Estimated by a model fitted to DFT

surrogate r2SCAN+rVV10 gives a rhombohedral KErS₂ (0001)/tetragonal TlInSe₂ (100) stack a work of separation of 0.25 J/m².
surrogate r2SCAN+rVV10 gives Y(0001) on BN(0001) (layered boron nitride structure) (remark: this method failed its lab check) a work of separation of 0.37 J/m².
surrogate r2SCAN+rVV10 predicts that CuZn (110)/Ta-terminated aluminium diboride-type TaB₂ (0001) (remark: this method has passed no lab check, and failed one on pairs that react) has a work of separation of 3.99 J/m².
surrogate r2SCAN+rVV10 gives Ce(111) on Hf-ended SrHfO3(010) (orthorhombic perovskite structure) (remark: this method failed a lab check: a work of adhesion's change between two substrates) a work of separation of 1.78 J/m².
surrogate r2SCAN+rVV10 gives a cubic Rb₂O (110)/scheelite-type CaZnF₄ (101) stack a work of separation of 1.24 J/m².
surrogate r2SCAN+rVV10 predicts that a tetragonal Zr₃Te (100)/monoclinic Cu₂SnS₃ (010) stack (remark: this method failed a lab check: work of separation) has a work of separation of 2.78 J/m².
surrogate r2SCAN+rVV10 predicts that a hexagonal Hf (101̄1)/hexagonal K₃Sb (101̄0) stack (remark: this method failed a lab check: work of separation) has a work of separation of 0.92 J/m².
surrogate r2SCAN+rVV10 gives a cubic MgAu (110)/cubic MgAl₂O₄ (110) stack (remark: this method failed a lab check: work of separation) a work of separation of 1.35 J/m².
surrogate r2SCAN+rVV10 gives an orthorhombic ScSi (111)/hexagonal Tm (0001) stack a work of separation of 2.49 J/m².
surrogate r2SCAN+rVV10 predicts that P63/mmc NiAs(10-10) on Fm-3m Ir(111) has a work of separation of 2.88 J/m².
surrogate r2SCAN+rVV10 gives a cubic RuAl (110)/cubic DyH₂ (111) stack a work of separation of 2.55 J/m².
surrogate r2SCAN+rVV10 gives P42/mnm RuO2(110) on Fm-3m CaTe(100) (remark: this method failed a lab check: work of separation) a work of separation of 1.11 J/m².
surrogate r2SCAN+rVV10 gives Pnma CaZrO3(010) on Pnma SrSnO3(001) a work of separation of 1.29 J/m².
surrogate r2SCAN+rVV10 predicts that an orthorhombic ScGe (010)/cubic NaCl (110) stack (remark: this method failed a lab check: work of separation) has a work of separation of 0.47 J/m².
surrogate r2SCAN+rVV10 predicts that a tetragonal Hf₃Si₂ (110)/cubic V₃Sb (110) stack has a work of separation of 5.13 J/m².
surrogate r2SCAN+rVV10 gives a TiSi₂ (001) [Cmcm]/tetragonal Ti₅Se₄ (110) stack a work of separation of 1.84 J/m².
surrogate r2SCAN+rVV10 gives a cubic K₂Pt (110)/cubic RbCaF₃ (110) stack a work of separation of 0.61 J/m².
surrogate r2SCAN+rVV10 predicts that an antifluorite Ir₂P (100)/cubic RbF (100) stack (remark: this method failed a lab check: work of separation) has a work of separation of 0.53 J/m².
surrogate r2SCAN+rVV10 predicts that an orthorhombic HfTe₅ (010)/MAX-phase Ti₂AlN (0001) stack has a work of separation of 2.2 J/m².
surrogate r2SCAN+rVV10 gives a β′-NbRu (101)/cubic Co₂MnSi (111) stack a work of separation of 4.51 J/m².
surrogate r2SCAN+rVV10 predicts that a bcc Ta (100)/chalcopyrite AgGaTe₂ (103) stack (remark: this method failed a lab check: work of separation) has a work of separation of 2.71 J/m².
surrogate r2SCAN+rVV10 predicts that Fm-3m InTe(111) on P63/mmc InGaO3(0001) (remark: this method failed a lab check: work of separation) has a work of separation of 1.19 J/m².
surrogate r2SCAN+rVV10 gives an orthorhombic Ti₃B₄ (001)/CrB-type NiB (010) stack a work of separation of 3.41 J/m².
surrogate r2SCAN+rVV10 gives a cubic C (111)/rhombohedral NaYS₂ (0001) stack a work of separation of 0.58 J/m².